# A fitted model's guesses for known or invented materials (not simulated directly)

ML-r2SCAN+rVV10 gives a TiSi(001) (Pnma)/Zr5Al3C(10-11) (P6_3/mcm) junction a shortest interatomic distance across the interface of 2.3 Å.
ML-r2SCAN+rVV10 predicts that I41md NbAs(103) on Fm-3m Li2O(111) has a shortest interatomic distance across the interface of 2.6 Å.
ML-r2SCAN+rVV10 gives a Ru2Si(010) (Pnma)/InF3(01-12) (R-3c) junction a shortest interatomic distance across the interface of 1.8 Å.
ML-r2SCAN+rVV10 predicts that an ErAs(100) (Fm-3m)/BaSb2O6(10-11) (P-31m) junction has a shortest interatomic distance across the interface of 2.1 Å.
ML-r2SCAN+rVV10 gives a LiGa(110) (Fd-3m)/Al2O3(01-12) (R-3c) junction, coincidence cell 4 a shortest interatomic distance across the interface of 1.9 Å.
ML-r2SCAN+rVV10 gives a SrZrN2(10-14) (R-3m)/ZrS2(0001) (P-3m1) junction a shortest interatomic distance across the interface of 3.0 Å.
ML-r2SCAN+rVV10 predicts that a HfC(100) (Fm-3m)/Ca3SnO(110) (Pm-3m) junction has a shortest interatomic distance across the interface of 2.5 Å.
ML-r2SCAN+rVV10 gives a NbAs2(10-1) (C2/m)/TiGe2(111) (Fddd) junction a shortest interatomic distance across the interface of 2.4 Å.
ML-r2SCAN+rVV10 gives a Zr2N2S(0001) (P6_3/mmc)/WSe2(0001) (P6_3/mmc) junction, coincidence cell 2 a shortest interatomic distance across the interface of 3.2 Å.
ML-r2SCAN+rVV10 predicts that a WO3(001) (P4/nmm)/BaSiO3(001) (P2_12_12_1) junction has a shortest interatomic distance across the interface of 2.3 Å.
ML-r2SCAN+rVV10 gives a V3B4(001) (Immm)/CdZnTe2(100) (P-4m2) [zincblende (110)] junction, coincidence cell 4 a shortest interatomic distance across the interface of 2.5 Å.
ML-r2SCAN+rVV10 predicts that a Nb3S4(10-10) (P6_3/m)/WS2(0001) (P6_3/mmc) junction has a shortest interatomic distance across the interface of 2.6 Å.